Approximate values: calculated results with some random noise added.

The value we adopt for the approximate r²SCAN barrier to migration along the (1 1 1) plane of C diffusing interstitially in calcium fluoride (CaF2) (Fm-3m, fluorite-type, q=-2, unpaired electrons: 2) (remark: In r2SCAN a form with the displaced host atom further from the guest, or the host further rearranged, lies up to 0.3 eV below the lowest compact form) is about 0.48 eV.
Approximate r²SCAN predicts the (+2/+1) charge transition level above the VBM for the C self-interstitial paired with the C self-interstitial (C_{i}–C_{i}) in 4H-silicon carbide to be about -0.33 eV.
The approximate HSE06 with spin–orbit coupling value of the ΔΦBn for the B_Ge defect (layer 1, site 5, nearest neighbors 4 Ti + 2 Ge) in wide sample 9 of the a-Ti0.50(Si,Ge)0.50/Si0.5Ge0.5 contact is about 0.07 eV.
For N on O's site next to Sr on Hf's site in HfO2 (Pca21), the pair binding energy for (N_{O}–Sr_{Hf})^× from N_{O}^•• + Sr_{Hf}′′ (positive means attraction) expected from approximate r²SCAN is about 1.28 eV.
The VBM of In0.5Al0.5P relative to In0.5Ga0.5P obtained with approximate HSE for the interface of In0.5Al0.5P on In0.5Ga0.5P(001) is about -0.15 eV.
In the approximate r²SCAN description of vanadium dissolved in Cu at 450 K, the most negative segregation energy is about -0.13 eV.
Using approximate r²SCAN, we find that the pair binding energy for (H_{i}–H_{i})^× from H_{i}′ + H_{i}^• (positive means attraction) for H in an interstitial position paired with H in an interstitial position (H_{i}–H_{i}) in hexagonal lanthana (P-3m1) is 0.73 eV.
For an Ir (111)/IrO2 (101) stack, approximate r2SCAN+rVV10 gives the ideal work of separation (W_sep) as 2.8 J/m2.
Entry for a Ga atom occupying a Si lattice site paired with a Sb atom occupying a Si lattice site (GaSi–SbSi) in zinc-blende SiGe (alloy with ordered site occupancy): approximate HSE pair binding energy for neutral pair from neutral constituents (positive means attraction) = about 1.33 eV.
The table lists the approximate HSE (+2/0) charge transition level below the CBM for In on Cd's site next to In on Cd's site in zinc-blende CdTe (F-43m) as about 0.2 eV.
With the approximate r²SCAN functional, the activation barrier for 3D migration (upper bound) for Sb diffusing interstitially in InGaAs2 (P-4m2, ordered zinc-blende, q=+1) (remark: The search reached its limit of time before it had tried every likely hop, so a lower path is likelier than usual) works out to about 1.70 eV.
